Estimated by a model fitted to DFT

| compound | theory | work of separation [J/m²] |
|---|---|---|
| Ir (111)/Ca (111) | ML-r2SCAN+rVV10 | 3.43 |
| Fm-3m LaN(100) on Pnnm Bi2O2S(011) | ML-r2SCAN+rVV10 | 1.11 |
| Cu (100)/ZrRu (100) | ML-r2SCAN+rVV10 | 3.5 |
| Mo3Ga (100)/Ni2Si (001) | ML-r2SCAN+rVV10 | 4.71 |